Formula & Functional & ΔG$_{seg}$ at grain boundaries [eV] \\
\hline
Mo alloyed with Cd (T = 600 K) & ML-DFT (r2SCAN) & -1.01 \\